Estimates, from a fitted model

Table. ML-estimated static dielectric constant.
Nd1.49Ho0.51Ge2O7 | 13
MgTa3AlO10 | 22
Na2BaW2S8 | 11
Al2ZnBi2O7 | 20
NaTa0.37Nb0.63O3 | 68
Li3DyAs2 (P-3m1, no. 164) | 20
Be0.5Mg0.5O (Fm-3m) | 9
BaZrS2.97Se0.03 | 72
LiGdV4O12 | 11
Ba4Ge2O10Pd | 12
Sr3Cd2O5 | 16
Cd2LaTaS6 (C2/m, no. 12) | 30
SrZnB2O5 | 8
Sc0.4Cr0.6CuCa0.01O2 | 11
N0.1Cl0.9 | 4.3
silicon tetrahydride (SiH4) | 2.8
Cs3SmAs2O8 | 11
Ca4LaFe3O10 | 21
SmAl3Ba2O8 | 13
LiCu2BAs2H2O10 | 7.2
YLuO3 | 17
SrCa6HfTi6O21 | 240
Ba1.9Pb0.1YNbCe0.016O6.032 | 53
Yb2CrGaSO5 | 16
CsNbFeO4 | 13
Nd2Zr1.97Ti0.03O7 | 29
TbYO3 (Pnma, no. 62) | 21
NaMgTa3O9 | 32
RbGaSe2O8 | 6.8
Sr3MgO4 | 13
YZnFeO4 | 15
MnNiO2 | 15